| Crystal | Method | Remark | Electron barrier from the first layer into the second [eV] |
|---|---|---|---|
| NaTaO3/AgSbO3 on NdGaO3(001) | an ML model of a dielectric-dependent hybrid + SOC | this method failed a lab check | -2.45 |
| junction between β-In$_{0.25}$Ga$_{1.75}$O$_{3}$ and β-Al$_{1.25}$In$_{0.25}$Ga$_{0.5}$O$_{3}$ grown on β-AlGaO$_{3}$($\bar{2}$01) | an ML model of a dielectric-dependent hybrid + SOC | this method failed a lab check | 0.84 |
| YScO3/LaAlO3 on PbHfO3(001) | an ML model of a dielectric-dependent hybrid + SOC | this method failed a lab check | -1.13 |
| SrTiO3/CaZr0.5Sn0.5O3 on SrTiO3(001) | an ML model of a dielectric-dependent hybrid + SOC | this method failed a lab check | 2.48 |
| junction between BaHf$_{0.5}$Sn$_{0.5}$O$_{3}$ and Y$_{0.5}$Bi$_{0.5}$Sc$_{0.25}$Lu$_{0.75}$O$_{3}$ grown on SrSnO$_{3}$(001) | an ML model of a dielectric-dependent hybrid + SOC | this method failed a lab check | -0.89 |
| junction between Ba$_{0.5}$Pb$_{0.5}$HfO$_{3}$ and PbSnO$_{3}$ grown on La$_{0.5}$Y$_{0.5}$Ga$_{0.25}$Sc$_{0.75}$O$_{3}$(001) | an ML model of a dielectric-dependent hybrid + SOC | this method failed a lab check | -0.89 |
| junction between β-In$_{0.5}$Ga$_{1.5}$O$_{3}$ and β-Al$_{0.25}$Ga$_{1.75}$O$_{3}$ grown on β-Ga$_{2}$O$_{3}$(010) | an ML model of a dielectric-dependent hybrid + SOC | this method failed a lab check | 0.75 |
| CaZr0.5Hf0.5O3/PbSnO3 on PrScO3(001) | an ML model of a dielectric-dependent hybrid + SOC | this method failed a lab check | -2.32 |
| junction between SrGeO$_{3}$ and AgNb$_{0.75}$Sb$_{0.25}$O$_{3}$ grown on SrTiO$_{3}$(001) | an ML model of a dielectric-dependent hybrid + SOC | this method failed a lab check | 0.76 |
| junction between β-Al$_{0.75}$Ga$_{1.25}$O$_{3}$ and β-In$_{0.25}$Ga$_{1.75}$O$_{3}$ grown on β-Sc$_{2}$O$_{3}$($\bar{2}$01) | an ML model of a dielectric-dependent hybrid + SOC | this method failed a lab check | -0.70 |
| β-Al1.5Ga0.5O3/β-Al0.75In0.5Ga0.75O3 on β-Al1.25In0.25Ga0.5O3(001) | an ML model of a dielectric-dependent hybrid + SOC | this method failed a lab check | -1.32 |
| junction between Ba$_{0.5}$Pb$_{0.5}$Zr$_{0.5}$Sn$_{0.5}$O$_{3}$ and AgSbO$_{3}$ grown on PbTiO$_{3}$(001) | an ML model of a dielectric-dependent hybrid + SOC | this method failed a lab check | -3.17 |
| junction between β-Al$_{0.5}$Ga$_{1.5}$O$_{3}$ and β-Sc$_{1.5}$Ga$_{0.5}$O$_{3}$ grown on β-In$_{0.5}$Ga$_{1.5}$O$_{3}$($\bar{2}$01) | an ML model of a dielectric-dependent hybrid + SOC | this method failed a lab check | 1.09 |
| Ca0.5Pb0.5HfO3/AgTaO3 on SrTiO3(001) | an ML model of a dielectric-dependent hybrid + SOC | this method failed a lab check | -1.65 |
| junction between AgNbO$_{3}$ and PbZrO$_{3}$ grown on LaGaO$_{3}$(001) | an ML model of a dielectric-dependent hybrid + SOC | this method failed a lab check | 1.18 |
| junction between SrHfO$_{3}$ and LaGa$_{0.5}$In$_{0.5}$O$_{3}$ grown on PrScO$_{3}$(001) | an ML model of a dielectric-dependent hybrid + SOC | this method failed a lab check | -0.67 |